KNaMnO₂ (space group C2/m)
functional: ML-r²SCAN+U
remark: without LO-TO splitting
highest phonon wavenumber at q = 0 (without LO–TO splitting): 551 1/cm

BaMg(SO4)2 (space group R-3)
functional: ML-DFT (r2SCAN)
remark: without LO-TO splitting
highest phonon wavenumber at q = 0 (without LO–TO splitting): 1183 1/cm

Na₂CuSbS₄ (space group I4/m)
functional: ML-DFT (r2SCAN)
remark: without LO-TO splitting
highest phonon wavenumber at q = 0 (without LO–TO splitting): 363 1/cm

Fe₂Si₂O₇ (space group P2₁/c)
functional: ML-DFT (r2SCAN)
remark: without LO-TO splitting
highest phonon wavenumber at q = 0 (without LO–TO splitting): 1135 1/cm

Lu3MoN4 (space group Cmmm)
functional: ML-DFT (r2SCAN)
remark: without LO-TO splitting
highest phonon wavenumber at q = 0 (without LO–TO splitting): 623 1/cm

K2NiF4-type Sr₂MnO₄
functional: ML-r²SCAN+U
remark: without LO-TO splitting
highest phonon wavenumber at q = 0 (without LO–TO splitting): 559 1/cm

Hf5Sb4 (space group I4/m)
functional: ML-DFT (r2SCAN)
remark: without LO-TO splitting
highest phonon wavenumber at q = 0 (without LO–TO splitting): 184 1/cm

Li₅GaSe₄ (space group P2₁/m)
functional: ML-DFT (r2SCAN)
remark: without LO-TO splitting
highest phonon wavenumber at q = 0 (without LO–TO splitting): 389 1/cm

CaHI (space group P4/nmm)
functional: ML-r²SCAN+rVV10
remark: without LO-TO splitting
highest phonon wavenumber at q = 0 (without LO–TO splitting): 983 1/cm

Mn2K2GeTe4 (space group Fmm2)
functional: ML-r²SCAN+rVV10
remark: without LO-TO splitting
highest phonon wavenumber at q = 0 (without LO–TO splitting): 236 1/cm

Cs2PbMnBr6 (space group C2)
functional: ML-r²SCAN+U
remark: without LO-TO splitting
highest phonon wavenumber at q = 0 (without LO–TO splitting): 186 1/cm

Dy7Tl7Ge5S20 (space group P-1)
functional: ML-r²SCAN+rVV10
remark: without LO-TO splitting
highest phonon wavenumber at q = 0 (without LO–TO splitting): 378 1/cm

Ba₂NaPuO₆ (space group I4/m)
functional: ML-DFT (r2SCAN)
remark: without LO-TO splitting
highest phonon wavenumber at q = 0 (without LO–TO splitting): 730 1/cm

Ba₃CdSe₄ (space group I-42m)
functional: ML-r²SCAN+rVV10
remark: without LO-TO splitting
highest phonon wavenumber at q = 0 (without LO–TO splitting): 167 1/cm

Ti₁₀Mn₃PtS₂₀ (space group Imm2)
functional: ML-DFT (r2SCAN)
remark: without LO-TO splitting
highest phonon wavenumber at q = 0 (without LO–TO splitting): 388 1/cm

InAgP₄O₁₂ (space group P2₁/c)
functional: ML-DFT (r2SCAN)
remark: without LO-TO splitting
highest phonon wavenumber at q = 0 (without LO–TO splitting): 1332 1/cm